According to ML-r²SCAN, Zr₄N₂H(11-1) surface [C2/m, No. 12] has a surface formation energy of 1.9 J m-2.

According to ML-r2SCAN+rVV10, BiLa₃K₄S₈ [P2₁, No. 4] has an E_form of -1.9 eV atom⁻¹.